{"compound": "monoclinic Al₂O₃(100)/tetragonal ZnGeP₂(101) junction", "method": "ML-r²SCAN+rVV10", "remark": "this method failed a lab check", "work of separation [J/m²]": 0.37}
{"compound": "molybdenum tin germanide Mo₆SnGe", "space_group": "No. 1", "system": "(100) facet", "method": "an ML model of the study of adsorption in HSE06+D4 (starting from r²SCAN's structures)", "adsorption energy of S by HSE06+D4 [eV]": -2.89}
{"compound": "LuYO2(O2)", "space_group": "P-3m1", "system": "Lu vacancy, in the growth that favours it most", "method": "ML-r²SCAN with HSE06 band edges", "remark": "further charges may be stable", "formation energy with Fermi level in mid gap [eV]": 0.30}
{"compound": "KIn(NO3)Cl3", "space_group": "P21/c", "method": "ML-r²SCAN", "shear modulus [GPa]": 6.8}
{"compound": "LiCu5V2S8", "space_group": "P-42m", "system": "(001) surface", "method": "ML-r²SCAN", "ionization potential [eV]": 4.15}
{"compound": "phosphorene monolayer in contact with HfSiS", "method": "ML-r²SCAN+rVV10", "unrelaxed work of separation [J/m²]": 0.31}
{"compound": "strontium magnesium sulfide Sr₂Mg₃S₅", "space_group": "No. 166", "method": "ML-r²SCAN", "shear modulus [GPa]": 41.3}
{"compound": "Te-P-Se glass (19 at.% P and 14 at.% Se, balance Te)", "method": "ML-r²SCAN with HSE06's shift", "remark": "a learned potential made the glass; this method failed a lab check", "predicted Tauc gap [eV]": 0.59}
{"compound": "cesium iron chloride CsFeCl₄", "space_group": "No. 52", "system": "evaluated at temperature T = 300 K", "method": "ML-r²SCAN+rVV10", "isotopically pure lattice thermal conductivity [W/(m K)]": 0.41}
{"compound": "intermetallic Zn₁₂Cu₃Ag₉Sn₄", "space_group": "No. 57", "method": "ML-r²SCAN", "predicted band gap [eV]": 0.00}
{"compound": "RbPbBr3", "space_group": "Pnma", "system": "(010) surface", "method": "ML-r²SCAN+rVV10", "ionization potential [eV]": 6.08}
{"compound": "intermetallic Sc₄Pt₂RhCo", "space_group": "No. 194", "method": "ML-r²SCAN", "bulk modulus [GPa]": 132}